| Formula | Symmetry | System | Theory | Remark | Formation energy with the Fermi level at midgap [eV] |
|---|---|---|---|---|---|
| Ga2O3 | P63mc | Ga on O's site, in the growth that favours it most | ML-r2SCAN with HSE06 band edges | further charges may be stable | 1.9 |